Machine-learning estimates for materials that may not exist (not first-principles results).

Calculations on Ti incorporated on the P sublattice in RuP₄ in P-1 with ML-r2SCAN with HSE06 band edges (remark: further charges may be stable) yield a transition level above valence band (0/-1) of 0.93 eV.